Crystal; Symmetry; System; Theory; Specific surface energy [J m-2]
AgGa; Fd-3m; (310) surface; ML-r²SCAN; 0.67